Learned estimates of DFT results for real and hypothetical materials

ML-r2SCAN run on Au4W3Y in P2_1/m, no. 11 finished: rms Fermi velocity ⟨v_F²⟩^(1/2) = 4.5 ×10⁵ m/s
ML-r2SCAN+rVV10 shifted to the HSE06 gap run on Ag2HoNa3Te2Cl16 in P-1, no. 2 finished: threshold energy for direct absorption of 1 per micrometer = 3.4 eV